Properties predicted by machine learning for real and hypothetical materials

ML-RPBE run on cubic Co7Ga (Fm-3m, no. 225), (100) surface plane finished: DFT-RPBE CO adsorption energy = -1.46 eV
ML-RPBE run on tetragonal AsPd6Zn5 (I-42m, no. 121), (102) surface plane finished: adsorption energy of atomic carbon at the GGA-RPBE level = 3.78 eV
ML-RPBE run on monoclinic AsRh2Sn (P21/c, no. 14), (102) surface plane finished: DFT-RPBE CO adsorption energy = -1.28 eV
ML-DFT (r2SCAN) run on monoclinic N6Ti5Zr (C2/m, no. 12), (131) surface plane finished: r2SCAN Ead(H2O) = -0.86 eV
an ML model of the study of adsorption in HSE06+D4 (starting from r2SCAN's structures) run on monoclinic Ga3Mg4Ni2 (C2/m, no. 12), (31-1) surface plane finished: adsorption energy ΔE_H calculated with HSE06+D4 = -0.60 eV
an ML model of the study of adsorption in HSE06 (starting from r2SCAN's structures) run on cubic GaHg2LuMg5Pt (I-43m, no. 217), (110) surface plane finished: energy of adsorption of CO from the Heyd–Scuseria–Ernzerhof (HSE06) functional = -1.03 eV
ML-RPBE run on hexagonal Fe3MnZr2 (P63/mmc, no. 194), (10-13) surface plane finished: adsorption energy of atomic hydrogen at the GGA-RPBE level = -0.81 eV
ML-DFT (r2SCAN) run on orthorhombic Ge2MnZr (Immm, no. 71), (110) surface plane finished: meta-GGA (r2SCAN) adsorption energy for *H = -0.57 eV
ML-RPBE run on orthorhombic NiRu2 (Immm, no. 71), (110) surface plane finished: adsorption energy of atomic nitrogen at the GGA-RPBE level = -0.48 eV
an ML model of the study of adsorption in HSE06+D4 (starting from r2SCAN's structures) run on monoclinic CaSc2Te4 (P2/m, no. 10), (001) surface plane finished: adsorption energy E_ads of CO calculated using HSE06 with the D4 dispersion correction = -0.57 eV
ML-RPBE run on monoclinic ClHK2O (P21/m, no. 11), (10-1) surface plane finished: DFT-RPBE OOH adsorption energy = 4.29 eV
ML-DFT (r2SCAN) run on hexagonal B4SmTa (P6/mmm, no. 191), (10-13) surface plane finished: meta-GGA (r2SCAN) adsorption energy for *S = -3.09 eV
ML-RPBE run on orthorhombic NaPd3 (Imm2, no. 44), (010) surface plane finished: DFT-RPBE CO adsorption energy = -1.80 eV
an ML model of the study of adsorption in HSE06+D4 (starting from r2SCAN's structures) run on orthorhombic La3O7Rh (Cmcm, no. 63), (130) surface plane finished: adsorption energy ΔE_O calculated with HSE06+D4 = 2.42 eV
an ML model of the study of adsorption in HSE06 (starting from r2SCAN+rVV10's structures) run on TiV4S4 (R-3m), (01-15) surface finished: hydrogen adsorption energy calculated with the HSE06 hybrid functional = -0.47 eV
ML-DFT (r2SCAN) run on orthorhombic NiScSr (Cmcm, no. 63), (130) surface plane finished: meta-GGA (r2SCAN) adsorption energy for *H = -0.88 eV